Estimated by a model fitted to DFT

Compound	Symmetry	Case	Method	Migration barrier [eV]
SiC	P6_3mc	interstitial chromium diffusion, 4H, charge state +2	estimated HSE	3.19
Si	Fd-3m	Ag migration by the interstitial mechanism, diamond-cubic, charge +2	surrogate HSE	0.52